| formula | theory | remark | result |
|---|---|---|---|
| potassium tantalate/YIn0.5Lu0.5O3 heterostructure grown on Ba0.5Sr0.5TiO3(001) | an ML model of a dielectric-dependent hybrid + spin-orbit coupling | this method failed a lab check | valence band offset (KTaO3 relative to YIn0.5Lu0.5O3) -0.36 eV |
| β-Al0.5Ga1.5O3/β-Al1.25Ga0.75O3 on β-Ga2O3(001) | an ML model of a dielectric-dependent hybrid + spin-orbit coupling | this method failed a lab check | valence band offset (β-Al0.5Ga1.5O3 relative to β-Al1.25Ga0.75O3) 0.21 eV |